Estimated by a model fitted to DFT

Q: What does ML-predicted HSE06 give for Zr occupying one Hf site directly beside Be on the Hf sublattice in baddeleyite-type HfO2?
A: The binding energy (positive if they attract) (Be_Hf(-2) + Zr_Hf(0) → Be_Hf–Zr_Hf(-2)) is 0.12 eV.